a-Ta0.77Mg0.12Si0.11O2.265 was studied in ML-r2SCAN+rVV10 (remark: a learned potential made the glass), where its elastic modulus equals 91 GPa. amorphous Si54Mg31Sr15 oxynitride with 15% N was studied in an ML model of a learned potential, where its density (d) equals 3.01 g/cm3. Within ML-r2SCAN+rVV10, amorphous La34Zr26Hf23Fe17 oxide (remark: a learned potential made the glass) is found to have a formation energy per atom of -3.53 eV per atom. Within ML-r2SCAN, the (10-10) surface of Ta2ScC in P63/mmc is found to have a surface energy γ of 2.12 J m-2. monolayer GaS on Ir(110) was studied in ML-r2SCAN+rVV10, where its work of separation without relaxation equals 1.43 J m-2. Within ML-r2SCAN+rVV10, Y16Al7MoBi16 in P1 is found to have an enthalpy of formation of -0.71 eV per atom. Within ML-r2SCAN, C2 N2 Ti1 Zr4 in P3m1 is found to have an enthalpy of formation of -1.38 eV per atom. Co3Fe82Ti6Zr9 amorphous alloy was studied in ML-r2SCAN (remark: a learned potential made the glass), where its formation energy per atom equals 0.07 eV per atom.